# ML estimates (not simulated directly)

crystal, space group, theory, hole mass [m_e]
Na2W3O9(TeO3), "P21/c, #14", ML-r2SCAN, 5.1
C3H6SbI9O, "P21/c, #14", ML-r2SCAN+rVV10, 1.86